Machine-learning estimates, not calculations

Task: estimate the surrogate r2SCAN+rVV10 result for RbSmO2(0001) with a PrMg2(110) overlayer (remark: this method failed a lab check: work of separation).
Answer: work of separation per unit area 0.25 J/m2

Task: estimate the surrogate r2SCAN+rVV10 result for Cu(111) with a NbPd3(112) overlayer.
Answer: work of separation per unit area 3.56 J/m2

Q: What does surrogate r2SCAN+rVV10 give for ScSi(010) with a NbAs2(001) overlayer?
A: The work of separation per unit area is 2.3 J/m2.

Task: estimate the surrogate r2SCAN+rVV10 result for MgAu(100) with an Y2BiO2(101) overlayer.
Answer: work of separation per unit area 1.31 J/m2

Q: What does surrogate r2SCAN+rVV10 give for Pm-3n V3Sb(110) on Fm-3m PrH2(110)?
A: The work of separation per unit area is 2.69 J/m2.

Q: What does surrogate r2SCAN+rVV10 give for NiSi(111) with a Dy(0001) overlayer?
A: The work of separation per unit area is 3.78 J/m2.

Q: What does surrogate r2SCAN+rVV10 give for Fm-3m Al(111) on P3121 GaPO4(10-10) (remark: this method failed a lab check: work of separation)?
A: The work of separation per unit area is 0.79 J/m2.

Q: What does surrogate r2SCAN+rVV10 give for CaNb2O4(100) with a HgIn(11-20) overlayer (remark: this method failed a lab check: work of separation)?
A: The work of separation per unit area is 1.22 J/m2.

Q: What does surrogate r2SCAN+rVV10 give for TmTl(110) with an Y3Ge5(001) overlayer?
A: The work of separation per unit area is 1.81 J/m2.

Q: What does surrogate r2SCAN+rVV10 give for Sr(001) on ReB2(11−20) (rhenium diboride structure) (remark: this method has passed no lab check, and failed one on pairs that react)?
A: The interface separation energy is 2.33 J/m2.

Q: What does surrogate r2SCAN+rVV10 give for ScAs(100) with a MgAu(110) overlayer?
A: The work of separation per unit area is 1.15 J/m2.

Task: estimate the surrogate r2SCAN+rVV10 result for Cmcm CaAg(111) on Pmmm KAuO2(001) (remark: this method failed a lab check: work of separation).
Answer: work of separation per unit area 0.23 J/m2

Task: estimate the surrogate r2SCAN+rVV10 result for LaPd3(110) with a ZrSi2(021) overlayer.
Answer: work of separation per unit area 3.29 J/m2

Task: estimate the surrogate r2SCAN+rVV10 result for RbHoO2(10-14) with a Si2CN4(100) overlayer.
Answer: work of separation per unit area 1.16 J/m2

Task: estimate the surrogate r2SCAN+rVV10 result for PbS(100) with a HoRh(100) overlayer (remark: this method failed a lab check: work of separation).
Answer: work of separation per unit area 2.33 J/m2

Q: What does surrogate r2SCAN+rVV10 give for Sr(111) on CoSi(110) (remark: this method has passed no lab check, and failed one on pairs that react)?
A: The interface separation energy is 2.07 J/m2.